Values estimated by a neural network for real and hypothetical materials (not first-principles results)

With ML-r2SCAN with HSE06's shift, we obtain for Si0.82B0.11Al0.07O1.64N0.18 glass (remark: a learned potential made the glass; this method failed a lab check) a predicted Tauc bandgap E_g of 6.53 eV.

With ML-r2SCAN meta-GGA, we obtain for the (121) surface plane of Zr6SiSb2 (Immm) a surface energy per unit area of 1.55 J m⁻².

With ML-r2SCAN+rVV10 with HSE06 band edges, we obtain for Cd(0001) on top of YTaO4(−111) an n-SBH of 1.37 eV.

Calculations on the (111) surface plane of Tl2CeCu2S4 (C2/m) with ML-r2SCAN meta-GGA yield a surface energy per unit area of 0.31 J m⁻².

Calculations on TiSi2(010) [Fddd] on a rhombohedral MgPSe3(0001) substrate with ML-r2SCAN+rVV10 with HSE06 band edges (remark: this method failed a lab check) yield an n-SBH of 1.29 eV.

Calculations on AgWSbO6 (P-31c) with ML-r2SCAN meta-GGA yield a formation energy of -1.57 eV atom⁻¹.

With ML-r2SCAN+U, we obtain for FeRhF6 (R-3) (at 300 K) a lattice thermal conductivity without isotope scattering of 13.9 W m-1 K-1.

With ML-r2SCAN meta-GGA, we obtain for amorphous Si63Ca32Y5 oxynitride with 37% N (remark: a learned potential made the glass) a dielectric constant κ (static) of 9.8.

Calculations on SrSnO3/Sr0.5Pb0.5Zr0.5Hf0.5O3 on KTa0.25Sb0.75O3(001) with an ML model of a dielectric-dependent hybrid + SOC (remark: this method failed a lab check) yield a ΔE_c (Sr0.5Pb0.5Zr0.5Hf0.5O3 relative to SrSnO3) of 1.08 eV.

Calculations on Nd3NiGaS7 (P63) with ML-HSE06 hybrid DFT (remark: 4f levels left out) yield a predicted bandgap of 2.84 eV.

With ML-r2SCAN+rVV10, we obtain for H3AsO4 (P21/c) an effective mass of electrons of 0.58 m_0.

Calculations on CuPd(110) on top of WSi2(110) with ML-r2SCAN+rVV10 (remark: this method failed a lab check) yield a work of interfacial separation per unit area of 3.90 J m⁻².

With ML-r2SCAN meta-GGA, we obtain for (SnO2)0.715(WO3)0.249(Al2O3)0.036 glass (remark: a learned potential made the glass) a dielectric constant κ (static) of 13.6.

With ML-r2SCAN+rVV10, we obtain for cubic CsBr(100) with a cubic CdTe(110) overlayer (remark: this method failed a lab check) an interface separation energy of 0.24 J m⁻².

With ML-r2SCAN meta-GGA, we obtain for La5Ag4BPt2 (Cmcm) a modulus of rigidity (G) of 18.7 GPa.

Calculations on the (012) surface plane of MnMg2 (Pnma) with ML-r2SCAN meta-GGA yield a work function Φ of 3.73 eV.